Read every value below as a machine-learned estimate of what the stated method would give, not as a calculation or measurement. Some random noise has been added.

The ML-r2SCAN segregation energy per atom (most stable interface position minus a position inside the semiconductor) for Bi substituting for Ge where GdSi meets Ge(001) (remark: an idealized interface) is -2.2 eV.
Within ML-HSE06, the binding energy (energy released when two neutral defects form a neutral pair) for an interstitial Ag atom and a single La atom replacing Ge in adjacent positions in the germanium lattice comes to about 2.2 eV.
Q: What is the ML-HSE06 interstitial-to-cluster binding energy for the Nb interstitial held at the NV cluster in silicon (remark: all defects neutral)? A: 3.4 eV.
For an interface holding a sheet density of 4.4e14 H atoms per cm² between Pd(001) and fluorite-type PbF2(111) (remark: not checked against measurements), ML-r2SCAN gives the work of separation as 0.54 J/m².
Modelling the In(101)/Nb-ended 211 MAX-type Nb2AlC(0001) interface after the addition of Cr at a dose of 1.3e15 cm^-2 (remark: this method has passed no lab check, and failed one on pairs that react) with ML-r2SCAN+rVV10, one finds that the interfacial work of separation (both surfaces relaxed, impurity retained by the one that binds it more strongly) is about 3.33 J/m2.
Q: What is the ML-r2SCAN segregation energy (negative when the best interface site is more stable than a site inside the semiconductor) for a substitutional As atom at the Si(110) face beneath a layer of Pt2Si (ThH2 type) (remark: an idealized interface)? A: -1.2 eV.
When the 1NN complex of one P atom in place of a host Si atom with the Na-on-Si substitution in SiGe, ordered as zinc blende (the real alloy is random) (remark: all defects neutral) is treated with ML-HSE06, the defect-pair binding energy is 1.0 eV.
For an extra W atom between lattice sites and Ag substituting for Ge in adjacent positions in the SiGe, ordered as zinc blende (the real alloy is random) lattice, the neutral-state binding energy at the ML-HSE06 level of theory is 1.84 eV.
Note that the ML-r2SCAN energy of segregation (dopant at the optimal interface site minus dopant in the semiconductor) for one Ge atom in place of a host Si atom at the boundary between Si(001) and a film of Mo3Ge (remark: an idealized interface) is -0.3 eV.
System: the Te_Ge substitutional defect and Pt on a host lattice site in adjacent positions in the Ge (Fd-3m) lattice; functional: ML-HSE06; binding energy (drop in energy from two distant neutral defects to one neutral pair): 1.5 eV.
For the defect-pair binding energy (all species neutral, positive for attraction) for SiGe, ordered as zinc blende (the real alloy is random) containing the Co_i defect and the F-on-Ge substitution as nearest neighbours, the ML-HSE06 value is 2.8 eV.
The ML-r2SCAN+rVV10 prediction for the relaxed separation energy per unit area of Co(0001) on baddeleyite-type ZrO2(-111) with F at a coverage of 2/3 ML where the two meet (remark: this method failed a lab check: a work of adhesion's change between two substrates) is about 1.0 J/m2.
